# Properties predicted by machine learning for known or invented materials (not first-principles results)

At the ML-DFT-r2SCAN level, MgPt (space group Pm-3m) shows an electron-phonon resistivity at 300 K of 3.41 μΩ cm. At the ML-DFT-r2SCAN level, the (1 0 0) surface of PTeTi3 (space group P21/m) shows a WF of 3.92 eV.